Formula  Symmetry  Theory  450 nm reflectance [%]
tetragonal Ba3 Ge2 Y1  #123  ML-r²SCAN  42.7